# Learned estimates of DFT results for known or invented materials

When C2 Na2 Pd1(0001) surface (P-3m1) is calculated with an ML model of the study of adsorption in HSE06 (starting from r2SCAN's structures), the H adsorption energy (HSE06) is 0.71 eV.
When substitutional aluminum on the zinc site in ordered ZnSn<sub>0.5</sub>Si<sub>0.5</sub>P<sub>2</sub> (I-4) (optimal growth conditions for forming the defect) is calculated with ML-r2SCAN with HSE06 band edges (remark: further charges may be stable), the defect formation energy with E<sub>F</sub> halfway between the VBM and CBM is 0.17 eV.
We ran ML-r2SCAN on Al1 Ca3 P3 (Cmce) (remark: without LO-TO splitting) and found that its highest phonon wavenumber at q = 0 (without LO–TO splitting) is 436 cm⁻¹.
When Li2VOF4 (Cc) is calculated with ML-r2SCAN+U, the m<sub>h</sub> is 21.5 m_e.
We ran ML-r2SCAN+rVV10 on amorphous Ba58Hf42 oxide (remark: a learned potential made the glass) and found that its volumetric mass density is 6.68 g/cc.
We ran ML-r2SCAN+rVV10 with HSE06 band edges on LaScO<sub>3</sub>(010) covered by TiAl(101) and found that its electron barrier height is 2.10 eV.
When the junction between AlAsP (P content 25%) and AlP, coherently strained to (001)-oriented AlAs<sub>0.875</sub>Sb<sub>0.125</sub> is calculated with ML-HSE06+SOC (remark: this method failed a lab check), the CBO (AlP relative to AlAs<sub>0.75</sub>P<sub>0.25</sub>) is -0.29 eV.
When a Pt<sub>3</sub>Ir/a-HfO<sub>2</sub> stack is calculated with ML-r2SCAN (remark: a learned potential made the glass), the unrelaxed W<sub>sep</sub> is 1.56 J m-2.
We ran ML-r2SCAN+rVV10 on amorphous P5Ag53Te42 (remark: a learned potential made the glass) and found that its volumetric mass density is 7.46 g/cc.
We ran ML-r2SCAN+rVV10 on Ag2 Cd1 Po1 Se3 Si1 (Cm) (remark: without LO-TO splitting) and found that its highest phonon wavenumber at q = 0 (without LO–TO splitting) is 413 cm⁻¹.
When Ca1 Mn1 O4 Sn1 (Pnma) is calculated with ML-HSE06, the optical permittivity ε<sub>opt</sub> is 3.51.
We ran ML-r2SCAN with HSE06's shift on amorphous gallium-germanium-arsenic (49 at.% Ga, 26 at.% Ge and 25 at.% As) (remark: a learned potential made the glass; this method failed a lab check) and found that its predicted optical gap E<sub>opt</sub> from Tauc extrapolation is 0.76 eV.
We ran ML-HSE06 on Ag2 Al1 P1 S2 Te2 (C2) and found that its ΔH<sub>f</sub> is -0.35 eV per atom.
When amorphous W61In39 oxide is calculated with ML-r2SCAN+rVV10 (remark: a learned potential made the glass), the volumetric mass density is 6.17 g/cc.
We ran ML-r2SCAN on F6 Rh1 Sc1(01-12) surface (R-3) (from the bulk band edges) and found that its valence band maximum below the vacuum level is 8.05 eV.
We ran ML-r2SCAN+rVV10 on a neutral lanthanum vacancy in As1 La1 S1 (Pnma) (La-rich) and found that its ΔE<sub>f</sub> is 7.49 eV.